Estimated by a model fitted to DFT

Compound	Space group	Case	Theory	Remark	Result
monoclinic hafnium(IV) oxide	P21/c	defect pair of a Be substitutional on Hf and a Nb substitutional on Hf	ML-HSE06 hybrid DFT	shallow levels aren't counted	transition level above valence band (-2/-3) 4.96 eV
3C-carborundum	-	vacancy-assisted diffusion of substitutional Cd on Si sites, q = +1	ML-estimated HSE06 hybrid DFT	-	migration barrier 5.5 eV
monoclinic zirconium(IV) oxide	P21/c	defect pair of a C substitutional on O and a Zr monovacancy	estimated HSE06 hybrid DFT	-	binding energy (positive if they attract) (between neutral defects) 9.08 eV